Neural-network predictions for possibly hypothetical materials (not simulated directly)

1. KBiCr4O14 (I4), K–Bi antisite pair, charge: 0: ML-r2SCAN energy required to interchange two atoms on nearby lattice sites 0.85 eV
2. Pb6La2HfSn2S13 (P-1), (1-10) surface plane: ML-r2SCAN+rVV10 surface energy 0.45 J m⁻²
3. amorphous Si68Zr26Mg6 oxide: ML-r2SCAN+rVV10 (remark: a learned potential made the glass) density 3.03 g/cm³
4. BaMn2O3 (Immm): ML-r2SCANh total (electronic + ionic) dielectric constant 19.2
5. BaCa5O6 (P42/mnm): ML-r2SCAN average lattice thermal conductivity κ_L at 300 K without isotope scattering (Boltzmann transport equation, r2SCAN) 3.6 W/(m K)
6. CdSb4P2H14Cl4 (P21/c): ML-r2SCAN+D4 ΔE_f -0.32 eV per atom
7. Sr0.5Pb0.5TiO3/SrSnO3 on SrTiO3(001): an ML model of a dielectric-dependent hybrid+SOC (remark: this method failed a lab check) ΔE_v (Sr0.5Pb0.5TiO3 relative to SrSnO3) 1.87 eV
8. SrCaSc2Ti2Al2O12 (Pc): ML-HSE06 estimated band gap 4.52 eV
9. Mn3VCo5Rh4W3 (R-3m): ML-r2SCAN plasma frequency 2.45 eV
10. BaAgSb(10-10) [P63/mmc]/MgWO4(010) [P2/c] interface: ML-r2SCAN+rVV10 with HSE06 band edges ΔE_v (BaAgSb relative to MgWO4) 4.51 eV
11. Y4As3P (Cmmm): ML-r2SCAN plasma frequency 1.71 eV
12. Sc6CoRhO2 (Ama2): ML-r2SCAN+rVV10 plasma frequency 1.76 eV